ML-r2SCAN with HSE06 band edges gives the V(Be) defect in tetragonal BeMgGe2P4 (space group I-4) (remark: further charges may be stable) a charge-state transition level (0/+1) referenced to the VBM of 0.5 eV.